Neural-network predictions for materials that may not exist.

α-lanthanum metaborate, substitutional manganese on the lanthanum site | ML-DD-RSH-CAM (remark: further charges may be stable) | (+1/0) donor level above the valence band 1.42 eV